Surrogate-model predictions

- monoclinic ZrO2 (space group P21/c), lithium replacing a zirconium atom paired with scandium substituting for zirconium: ML-estimated HSE06 E_B (neutral) 0.94 eV